## Ba3CaSn2 [Ibam], (001) surface, from the bulk band edges
ML-DFT-HSE06 results
E_vac − E_VBM: 2.1 eV

## CaO [P63/m], (10-11) surface, from the bulk band edges
ML-DFT-HSE06 results
E_vac − E_VBM: 4.6 eV

## AlSrSiN3 [P2_1], (1 0 -3) facet, from the bulk band edges
ML-r²SCAN+rVV10 results
E_vac − E_VBM: 4.4 eV

## C28H20N6 [P-1], (0 0 1) facet, from the bulk band edges
ML-DFT-r2SCAN results
E_vac − E_VBM: 5.1 eV

## Ta2MnRa3O9 [Pmc2_1], (0 1 0) facet, from the bulk band edges
ML-DFT-HSE06 results
E_vac − E_VBM: 5.0 eV

## C12H12N4O3 [P-1], (0 1 -2) facet, from the bulk band edges
ML-DFT-HSE06 results
E_vac − E_VBM: 6.0 eV

## TaZr2YO8 [P2/c], (1 0 2) facet, from the bulk band edges
ML-DFT-HSE06 results
E_vac − E_VBM: 8.1 eV

## BeCu2S2 [Pnma], (100) surface, from the bulk band edges
ML-DFT-r2SCAN results
E_vac − E_VBM: 4.9 eV

## Al2TeS4 [I4/m], (100) surface, from the bulk band edges
ML-DFT-HSE06 results
E_vac − E_VBM: 6.8 eV

## GeO2 [Ibam], (0 2 1) facet, from the bulk band edges
ML-DFT-r2SCAN results
E_vac − E_VBM: 9.5 eV

## La2Te3O12 [C2/c], (0 1 0) facet, from the bulk band edges
ML-DFT-r2SCAN results
E_vac − E_VBM: 7.5 eV

## Li7Cu2C2Br7 [I23], (321) surface, from the bulk band edges
ML-DFT-r2SCAN results
E_vac − E_VBM: 5.4 eV